Surrogate-model predictions

Within ML-predicted r2SCAN+rVV10, HfSi (001) on MgTe (10$\bar{1}$0) (remark: this method failed a lab check: work of separation) is found to have a work of separation of 0.9 J/m².